Surrogate-model predictions for possibly hypothetical materials (not first-principles results).

- CdTe(001) contacted by RhTe$_{2}$: ML-r2SCAN γ$_{int}$ 0.66 J/m²
- Mg4 Na1 O12 V3 (space group I$\bar{4}$2d): ML-HSE06 predicted band gap 4.98 eV
- B1 Li1 O4 Si1 (space group I$\bar{4}$): ML-HSE06 high-frequency dielectric constant 2.55
- non-crystalline CaO–Ta$_{2}$O$_{5}$ (75 mol% CaO, 25 mol% Ta$_{2}$O$_{5}$): ML-r2SCAN+rVV10 (remark: a learned potential made the glass) elastic modulus (E) 80 GPa
- KBiO2 (space group Pbcm), (100) surface: ML-r2SCAN surface formation energy 0.18 J/m²
- Cu$_{3}$Al(100) contact on KYS$_{2}$(10$\bar{1}$4): ML-r2SCAN+rVV10 with HSE06 band edges (remark: this method failed a lab check) E$_{c}$ − E$_{F}$ at the interface 0.96 eV
- Ba6Se2S4Br3 (space group C2/m): ML-HSE06 predicted band gap 2.10 eV
- Ca6 Ni1 Sn2 (space group P$\bar{6}$2m): ML-r2SCAN incompressibility 34.3 GPa
- Sr3GeS (space group Pnma), at 300 K: ML-r2SCAN+rVV10 lattice thermal conductivity κ$_{pure}$ of isotopically pure material 1.26 W/m-K
- Re (space group P6$_{3}$/mmc), dilute-limit Mn incorporation: ML-r2SCAN E$_{sol}$ relative to the pure solute element 0.22 eV
- B1 Sc1 Se1 Te2 (space group Pnma): ML-r2SCAN incompressibility 22.3 GPa
- NaTaN2 (space group Fd-3m), (311) surface: ML-r2SCAN surface formation energy 1.38 J/m²
- Ca in Al at 900 K: ML-r2SCAN Gibbs free energy of grain boundary segregation -1.05 eV
- amorphous B53Si47 oxynitride with 66% N: ML-r2SCAN+rVV10 (remark: a learned potential made the glass) formation energy per atom -1.51 eV per atom
- a-Hf$_{0.9}$Lu$_{0.1}$O$_{1.95}$ on top of monolayer MoSe$_{2}$: ML-r2SCAN with hybrid band edges (remark: a learned potential made the glass; this method failed a lab check) electron barrier from MoSe$_{2}$ into Hf$_{0.9}$Lu$_{0.1}$O$_{1.95}$ 2.01 eV
- monoclinic MnGa$_{2}$S$_{4}$, at 300 K: ML-r2SCAN lattice thermal conductivity κ$_{pure}$ of isotopically pure material 5.6 W/m-K
- a-Co$_{50}$W$_{29}$Fe$_{21}$ (at.%): ML-r2SCAN (remark: a learned potential made the glass) formation energy per atom 0.25 eV per atom
- non-crystalline SnO$_{2}$–Ga$_{2}$O$_{3}$–ZnO (74.4 mol% SnO$_{2}$, 11.1 mol% Ga$_{2}$O$_{3}$, 14.4 mol% ZnO): ML-r2SCAN+rVV10 (remark: a learned potential made the glass) formation energy per atom -1.77 eV per atom
- O12 Pb1 Ru2 Ti3 (space group P$\bar{1}$): ML-r2SCAN+U predicted band gap 0.34 eV
- Na(100)/SrO$_{2}$(001) stack: ML-r2SCAN+rVV10 (remark: this method failed a lab check) W$_{sep}$ 2.51 J/m²
- Li1 O4 V1 Y1 (space group Pnma), (1 2 1) surface plane, from the bulk band edges: ML-r2SCAN+U valence band maximum below the vacuum level 4.71 eV
- In2 Pd9 Sn1 (space group P$\bar{1}$): ML-r2SCAN incompressibility 159 GPa
- CdS0.5625Se0.4375/InP on InP(110): ML-HSE06 with spin–orbit coupling (remark: this method failed a lab check) electron barrier from CdS$_{0.5625}$Se$_{0.4375}$ into InP 0.26 eV
- NdTaO4 (space group Pbcn), O migration by the vacancy mechanism, charge: -2, path: the easiest: ML-r2SCAN on a learned potential's paths diffusion barrier 0.65 eV
- Sb1 Sc1 Se3 (space group R3m), C$_\text{Sb}$ center: ML-r2SCAN+rVV10 with HSE06 band edges (remark: further charges may be stable) charge-state transition level (0/−) referenced to the VBM 0.00 eV
- Cs1 In1 O7 P2 (space group P2$_{1}$/c): ML-r2SCAN+U, with HSE06's ε∞ ε(0) 6.9
- Ba5 O8 Y2 (space group C2/m), (2 0 $\bar{1}$) surface plane: ML-r2SCAN surface formation energy 0.53 J/m²
- ZnTiO3 (space group P-1): ML-r2SCAN effective mass of holes 2.82 m0
- As1 Cu1 Ga2 Se2 (space group I$\bar{4}$m2), Pb$_\text{Se}$ center: ML-HSE06 (remark: further charges may be stable) charge-state transition level (+/0) referenced to the VBM 0.22 eV
- Si(111) contacted by Mo$_{2}$N, with interfacial Au: ML-r2SCAN with HSE06 band edges (remark: this method failed a lab check) E$_{c}$ − E$_{F}$ at the interface 0.60 eV
- Br1 F1 O1 Ti1 (space group Pca2$_{1}$): ML-HSE06 high-frequency dielectric constant 4.09
- Ag2 Ba1 O4 (space group I4$_{1}$/a), (2 1 1) surface plane: ML-r2SCAN surface formation energy 1.10 J/m²